Estimates, from a fitted model

Columns: ML-estimated band gap [eV]; ML-estimated thermal conductivity [W/(m K)]; ML-estimated Young's modulus [GPa]
SO | 3.51 4.33 16
Eu2Ge2S5 [P21/c] | 1.97 1.49 57
Zn0.41Cd2.59P2 | 0.79 2.12 68
Ti0.2WMo0.8Se4 | 1.34 11.7 80
Ga1.29Sb0.71Se0.15 | 0.61 5.7 71
Ga4Sb2.85Bi0.15S10 | 2.06 1.29 42
Cd0.03Mg1.97SiS4 [Cmmm] | 4.11 2.24 80
Ar0.9Y0.1 | 7.74 3.43 8
Cs3Ag9(PS4)4 | 2.72 0.304 31
Sr4SbN3 | 0.71 1.73 65
BiOBr0.1I0.9 | 1.71 0.89 48
Sn0.98Ge0.02S2 | 2.21 3.83 51
Cd1.28Nb0.0009Se0.7191 | 0.71 0.79 43
SrAg2SnSe4 | 1.23 0.494 37
Co2.4Ni0.6O4 | 1.31 7.7 180
Cu2Zn0.9Cd0.1SnS4 | 1.50 3.68 77
Ho1.95Dy0.05O3 | 5.38 6.8 180
Ge2Al2Te2Se3 | 1.58 1.49 40
SrNd2Mo4O16 [C2/c] | 3.54 1.98 80
C3N2SeCl | 2.77 2.15 16
K3DyP2O8 | 7.35 1.66 73
N3Sr10Br3O13 | 3.42 1.50 62
EuCu2GeSe3S | 1.97 1.07 60
AlVO4 | 3.34 4.45 180
K2Na0.9H0.1PO4 | 6.24 1.11 50
Na2GeSe2.93S0.07 | 2.36 0.75 26
Cs2Sn3(SbSe5)2 | 1.61 0.50 27
SrSi4O9 | 7.26 2.53 170
Bi9Se5.96S0.04O7.5 | 0.86 0.99 73
BaBeSe2 | 3.24 1.78 68
Ge2.82Si0.18I2O2 [Pnma] | 2.22 1.21 26
As2Se | 1.04 2.28 53